According to ML-r2SCAN+rVV10 with HSE06 band edges, the Na(110)/ZnO(11−20) interface has an n-type Schottky barrier of -0.41 eV.